Approximate values from a learned model for possibly hypothetical materials (not simulated directly):

| Compound | Symmetry | Case | Functional | Remark | Result |
|---|---|---|---|---|---|
| Cu3NbS4 | P-43m | Cl on S's site | ML-r2SCAN with HSE06 band edges | further charges may be stable | (0/−1) charge transition level above the VBM 2.53 eV |
| monoclinic GdAl₄Bi₂RhO₁₂ | P2₁, no. 4 | (001) face | ML-DFT (r2SCAN) | - | E_vac − E_VBM 4.74 eV |
| tetragonal TiMn₇Al₇Co₇Si₁₀ | P4̄m2, no. 115 | - | ML-DFT (r2SCAN) | - | shear modulus G 134 GPa |
| Al4GeC4 | Pnnm | - | ML-hybrid DFT (HSE06) | - | estimated E_gap 2.03 eV |
| hexagonal InAlO₃ (indium aluminum oxide) | P6₃/mmc, no. 194 | In vacancy hopping, ion charge: 3, path: the easiest | ML-HSE06 on a learned potential's paths | - | migration barrier Em 2.42 eV |
| a-Al₀.₅₅Y₀.₂₃B₀.₂₂O₁.₅ | - | - | ML-r2SCAN+rVV10 | a learned potential made the glass | density 3.51 g/cm^3 |
| In₀.₁₈₇₅Al₀.₃₇₅Ga₀.₄₃₇₅N/GaN heterojunction on a (0001) Mg₀.₀₆₂₅Zn₀.₉₃₇₅O substrate | - | - | ML-HSE06 + spin-orbit coupling | this method failed a lab check | ΔEv (first layer relative to the second layer) -0.13 eV |
| tetragonal Pt-Y-Rh compound PtY₉Rh₂ | I4₁/amd, no. 141 | - | ML-DFT (r2SCAN) | - | estimated E_gap 0.00 eV |